Estimates for ideal, clean interfaces

With ML-predicted r2SCAN+rVV10, we obtain for tetragonal MoSi2(110) on bcc Mo(110) a work of separation of 4.9 J m⁻².